These calculated values have been blurred a little, so none is exact

{"compound": "monoclinic ZrO2", "space_group": "P21/c", "system": "Si-Hf pair (Si_Zr–Hf_Zr)", "method": "approximate HSE06 hybrid DFT", "E_CBM - E(+/0) [eV]": 4.54}
{"compound": "ferroelectric orthorhombic HfO2", "system": "Y-Y pair (Y_Hf–Y_Hf)", "method": "approximate HSE06 hybrid DFT", "remark": "the host may rearrange around Y_Hf–Y_Hf(+1)", "E_CBM - E(+/0) [eV]": 5.78}
{"compound": "HfZrO4", "space_group": "Pc", "system": "vacancy on the Zr sublattice, ordered mixed crystal", "method": "approximate HSE06 hybrid DFT", "remark": "v_Zr can rearrange into a lower defect", "E_CBM - E(2−/4−) [eV]": 3.4}
{"compound": "2H-AlN", "system": "N-S pair (N_i–S_N)", "method": "approximate HSE06 hybrid DFT", "remark": "the host may rearrange around S_N–N_i(-2)", "E_CBM - E(0/2−) [eV]": 1.01}
{"compound": "A-type La2O3", "system": "Zr-Y pair (Zr_La–Y_La)", "method": "approximate HSE06 hybrid DFT", "E_CBM - E(+/−) [eV]": 0.47}
{"compound": "alpha-quartz SiO2", "space_group": "P3221", "system": "Hf-Hf pair (Hf_Si–Hf_Si)", "method": "approximate HSE06 hybrid DFT", "E_CBM - E(0/−) [eV]": 0.76}
{"compound": "alpha-CaF2", "system": "O-O pair (O_F–O_F)", "method": "approximate HSE06 hybrid DFT", "E_CBM - E(0/2−) [eV]": 4.02}
{"compound": "bixbyite In2O3", "space_group": "Ia-3", "system": "Zr on In's site next to interstitial F", "method": "approximate HSE06 hybrid DFT", "E_CBM - E(+/0) [eV]": 2.08}
{"compound": "Si-I", "system": "Cu-Sn pair (Cu_i–Sn_Si)", "method": "approximate HSE06 hybrid DFT", "E_CBM - E(+/0) [eV]": -0.38}
{"compound": "beta-Si3N4", "system": "substitutional C on the Si site", "method": "approximate HSE06 hybrid DFT", "remark": "C_Si(-4) can rearrange into a lower defect; some electrons of C_Si(-4) may be the host's own; C_Si(-4) may not be converged", "E_CBM - E(2−/4−) [eV]": 0.12}
{"compound": "rutile SnO2", "system": "Zn-N pair (Zn_Sn–N_O)", "method": "approximate HSE06 hybrid DFT", "E_CBM - E(2+/0) [eV]": 0.18}
{"compound": "4H-SiC", "system": "Be-As pair (Be_Si–As_Si)", "method": "approximate HSE06 hybrid DFT", "remark": "at or just beyond a band edge in HSE06", "E_CBM - E(+/0) [eV]": 3.28}